Pb(001)/BeO(11$\bar{2}$0) (wurtzite type) / ML-r2SCAN+rVV10 with HSE06 band edges / electron barrier height 4.71 eV
La$_5$Si$_3$ contact to 4H-SiC(000$\bar{1}$) / ML-r2SCAN / areal energy density of the interface 1.50 J/m^2
Ba$_3$Be$_3$Cu$_2$S$_{12}$Sb$_2$ in P3m1 / ML-r2SCAN+rVV10 / formation energy -1.13 eV atom⁻¹
Ti7Nb2V2Sn in P4/mmm / ML-r2SCAN / predicted bandgap 0.00 eV
Ag$_4$CaO in P4/nmm, (110) slab / ML-r2SCAN / surface energy 0.83 J/m^2
BiIn$_3$S$_6$ in R$\bar{3}$, N$_{S}$, at the allowed chemical potentials that minimize its formation energy / ML-r2SCAN+rVV10 with HSE06 band edges (remark: further charges may be stable) / formation energy (E$_F$ = E$_g$/2) 2.69 eV
ZnAs6Pd2S12 in P-3m1 / ML-r2SCAN+rVV10 / isotope-pure κ$_{ph}$ at T = 300 K, averaged over directions (BTE, r2SCAN) 1.65 W/(m·K)
amorphous Ge16S18Zn7Te59 / ML-r2SCAN+rVV10 (remark: a learned potential made the glass) / material density 4.94 g/cm3
Ni$_7$Sc$_3$Y$_2$ in C2/m, (201) slab / ML-r2SCAN / work function 3.20 eV
Mo$_3$Ge(100)/Na$_3$As(10$\bar{1}$0) / ML-r2SCAN+rVV10 with HSE06 band edges (remark: this method failed a lab check) / electron barrier height -0.32 eV
β-(Al$_x$Ga$_{1-x}$)$_2$O$_3$ (x = 0.375)/β-AlGaO$_3$ heterostructure, pseudomorphic on β-Al$_{1.5}$In$_{0.25}$Ga$_{0.25}$O$_3$(001) / an ML model of a dielectric-dependent hybrid+SOC (remark: this method failed a lab check) / conduction band step from β-Al$_{0.75}$Ga$_{1.25}$O$_3$ to β-AlGaO$_3$ 0.29 eV
Be3Au2S2Br6 in P-3 / ML-r2SCAN+rVV10 / average electron effective mass 0.81 m₀